Rough figures, taken from calculations and perturbed at random

According to approximate r2SCAN, diffusion of interstitial vanadium in polar orthorhombic HfO$_2$ (charge state +2, unpaired electrons: 3) (remark: r2SCAN's barrier changed by +0.32 eV from the smaller supercell to the larger, so it may not be converged in the cell's size) has a migration barrier (along [0 0 1]) of 3.04 eV.